| compound | functional | remark | result |
|---|---|---|---|
| cobalt disilicide (111)/1L-MoS₂ contact | ML-r2SCAN+rVV10 with HSE06 band edges | this method failed a lab check | n-type Schottky barrier 0.98 eV |
| amorphous Ge24Sn11Si8Te57 | ML-r2SCAN+rVV10 | a learned potential made the glass | energy of formation 0.00 eV atom⁻¹ |